{"compound": "Ta2CrAu2C2(0001)", "space_group": "R3m, No. 160", "method": "ML-r2SCAN meta-GGA", "specific surface energy [J m⁻²]": 1.0}